Estimates, from a fitted model

For each compound: ML-estimated band-gap energy [eV]; ML-estimated thermal conductivity k [W/(cm K)]
Sr0.3Ba0.7YSi4N7: 4.8 0.0499
Ge3AgGaS8: 2.8 0.0099
Pb$_{0.78}$Ag$_{0.22}$Se (Fm$\bar{3}$m): 0.31 0.0068
Zn$_{5}$CuO$_{6}$: 2.8 0.092
Ba$_{4}$CoTa$_{0.85}$Nb$_{0.15}$O$_{8}$: 2.0 0.0124
FeNa$_{3}$Cs$_{3}$Te$_{4}$: 1.7 0.0064
Co$_{3}$TlPr$_{3}$SbO$_{12}$: 1.9 0.0175
MgAg2GeSe4: 1.9 0.0051
Cs6NbSeI9: 2.3 0.00358
Mn2.98Li0.02TeO6: 2.7 0.0360
Pb$_{4}$SBr$_{6}$: 2.8 0.00378
As2Se1.8S1.2 (R-3m): 1.7 0.0129
TiCu$_{3}$AgO$_{4}$: 1.8 0.0110
CuSrMo2O6: 0.9 0.0274
MoPrN$_{3}$: 1.2 0.064
Mg$_{0.6}$Zn$_{0.4}$O: 5.3 0.068
CsAg5(PS4)2: 2.6 0.00258
Al$_{0.87}$Ga$_{0.13}$P: 2.5 0.233
Lu2GeAg2Se6: 1.6 0.0062
Cu$_{2}$ZnSn$_{0.8}$Ge$_{0.2}$S$_{4}$: 1.6 0.0364
ZrTlScTe$_{4}$: 0.34 0.0070
FeH$_{6}$CO$_{7}$: 3.5 0.0187
Rb2Ni0.97Zn0.03O2: 2.6 0.0171
CsY2AgS4: 2.4 0.0125